# Learned estimates of DFT results for real and hypothetical materials (not simulated directly)

At the ML-r2SCAN level, Pd4GaGe [Pnma] shows an intensity reflection coefficient at 650 nm of 57.3 %.